These calculated values have been blurred a little, so none is exact.

The approximate HSE functional places the binding energy (positive if they attract) (between neutral defects) for substitutional Ga paired with a Fe interstitial (Ga_Si–Fe_i) in elemental silicon at about 1.33 eV.
Approximate r²SCAN predicts the solute-vacancy binding energy (positive if they attract) for vacancy-mediated Zn diffusion on the Mo sublattice in molybdenum to be about 0.21 eV.
With exchange and correlation described by approximate r²SCAN, the transition level above valence band (0/-1) for Si-site B paired with Si-site B (B_Si–B_Si) in 4H-carborundum (P63mc, #186) is 0.7 eV.
With approximate HSE, the metastable transition level below conduction band (0/-1) for a native O interstitial paired with a native O interstitial (O_i–O_i) in monoclinic hafnium(IV) oxide (P21/c, #14) (remark: O_i–O_i(0) is lower with its parts further apart) is about 3.3 eV.
This section concerns 1L-MoSTe/1L-GaS, whose electron barrier from the lower sheet into the upper in approximate r2SCAN+rVV10 with HSE06 band edges is about 0.29 eV.
For the shift of the electron barrier of S for Si in plane 1 (site 7, with 4 Ti and 3 Si as neighbours) at a contact of amorphous Ti0.50Si0.50 on Si, wide sample 2, approximate r2SCAN (VASP, unrelaxed) yields 0.1 eV.
The approximate r²SCAN result for the migration barrier (within the (0 0 1) plane) of Mg migration by the vacancy mechanism in BeO (P63mc, wurtzite, on Be's site, paired with a vacancy of Be, charge -2) is about 1.98 eV.
The table lists the approximate r²SCAN lowest energy found relative to the nearest pair (charge -2, 3.23 Å apart) for Ga-site Li paired with N-site P (Li_Ga–P_N) in gallium mononitride (remark: Li_Ga–P_N can rearrange into a lower defect) as -0.2 eV.
At the approximate HSE level, the binding energy (positive if they attract) (between neutral defects) for Si-site Al paired with an O interstitial (Al_Si–O_i) in β-trisilicon tetranitride (P63/m, #176) is about 0.58 eV.
Applied to F on O's site next to a vacancy of Hf in HfSiO4 (I41/amd), approximate HSE gives the binding energy (positive if they attract) (between neutral defects) as 6.2 eV.
The approximate r2SCAN with HSE06 band edges electron barrier for C49-TiSi2 on ZnTe(110) (remark: this method failed a lab check: a barrier's change between two contacts on one III–V crystal; this method failed a lab check: a barrier's change between two nitrides or other such compounds on Si or Ge) is 1.01 eV.
At the approximate HSE level, the binding energy (positive if they attract) (between neutral defects) for substitutional Al paired with a H interstitial (Al_Si–H_i) in elemental silicon is 1.8 eV.
According to approximate r²SCAN, the transition level above valence band (0/-1) for W-site Ti (Ti_W) in 2H-tungsten(IV) selenide equals 0.19 eV.
The predicted migration barrier (within the (0 0 1) plane) for W migration by the interstitial mechanism in GaN (P63mc, wurtzite, charge +2, unpaired electrons: 2), using approximate HSE, is about 0.78 eV.
Here the binding energy (positive if they attract) (Fermi level at the conduction band's bottom) for antisite As on the Ga sublattice paired with Ga-site Zn (As_Ga–Zn_Ga) in gallium monoarsenide is given by approximate HSE as -0.04 eV.
